Formula & Space group & Method & ΔH_f [eV per atom] \\
\hline
MnTeSe₄ & C2/m & ML-r2SCAN+rVV10 & -0.30 \\
CuGeSbTe & P3m1 & ML-r2SCAN+rVV10 & 0.01 \\